Approximate values from a learned model for real and hypothetical materials.

Calculations on a neutral Sn vacancy in CaSn2 (Cmcm) (Sn-rich limit) with ML-r2SCAN yield a formation enthalpy of 0.75 eV.
With ML-r²SCAN, quasi-harmonic to first order, we obtain for Y6Mg5In (Cmmm) a r²SCAN orientation-averaged coefficient of linear thermal expansion at 300 K of 12.8 ppm/K.
With ML-HSE06+SOC, we obtain for AlxGa1−xN (x = 0.5625)/InxGa1−xN (x = 0.0625), (0001) orientation, at the in-plane lattice constant of Al0.6875Ga0.3125N (remark: this method failed a lab check) a valence band discontinuity ΔE_v (positive if higher in Al0.5625Ga0.4375N) of -0.59 eV.
With ML-r2SCAN, we obtain for RbKPdPb (Ama2) a CBM effective mass of 0.60 m_0.
With ML-r2SCAN, we obtain for CaLa2Si4Ni4Pd2 (Cmmm) an elastic shear modulus of 48.4 GPa.
With ML-r²SCAN, quasi-harmonic to first order, we obtain for Zr3BaZn4 (P4/mmm) a r²SCAN orientation-averaged coefficient of linear thermal expansion at 300 K of 12.2 ppm/K.
With ML-r2SCAN, we obtain for amorphous Ni56Al32B12 (remark: a learned potential made the glass) a density ρ of 6.43 g/cm3.
With an ML model of the study of adsorption in HSE06 (starting from r²SCAN's structures), we obtain for YSc2Cu4Si4 (121) (Immm) a hybrid-DFT (HSE06) adsorption energy for *H of -0.58 eV.
Calculations on CuAu5Ga4 (C2/m) with ML-r2SCAN yield a compression modulus of 104 GPa.
Calculations on AgCd2InSe4 (110) (Pmn21) (from the bulk band edges) with ML-r2SCAN yield an IP of 5.74 eV.
With ML-r²SCAN+rVV10 with HSE06 band edges, we obtain for bcc Nb(110) on tetragonal Hg2GeSe4(001), fit 2 (remark: this method failed a lab check) a Φ_Bn of 0.23 eV.
Calculations on Pd3Ta in contact with amorphous HfO2 with ML-r2SCAN (remark: a learned potential made the glass; this method failed a lab check) yield a Φ_m,eff of 4.31 eV.
Calculations on Ni on Zn's site in ZnTe (F-43m) with ML-r²SCAN+rVV10 with HSE06 band edges (remark: further charges may be stable) yield a (−1/0) CTL above the VBM of 1.11 eV.
With ML-r²SCAN+rVV10, we obtain for bilayer Nb2LiSe4 (remark: this method failed a lab check) an interfacial work of separation of 0.382 J m-2.
Calculations on FrAgI2 (I4/mcm) with ML-r²SCAN+rVV10 (remark: without LO-TO splitting) yield a highest phonon wavenumber at q = 0 (without LO–TO splitting) of 127 cm^-1.
Calculations on a neutral O vacancy in La6HfO12 (R-3) (O-rich limit) with ML-r2SCAN yield a formation enthalpy of -0.38 eV.